Estimated by a model fitted to DFT

Q: What does surrogate r2SCAN+rVV10 give for Cmcm NiB(111) on P4/nmm LaCuOS(001) (remark: this method failed a lab check: work of separation)?
A: The work of separation is 1.7 J/m².

Task: estimate the surrogate r2SCAN+rVV10 result for ZrN (001) with an Al (001) overlayer (remark: this method has passed no lab check, and failed one on pairs that react).
Answer: work of separation 1.8 J/m²

Q: What does surrogate r2SCAN+rVV10 give for I41/amd Mo2N(001) on P63/mmc Er(0001)?
A: The work of separation is 3.5 J/m².

Task: estimate the surrogate r2SCAN+rVV10 result for NbRh3 (111) (Pm-3m)/V3S (101) (I-42m).
Answer: work of separation 4.1 J/m²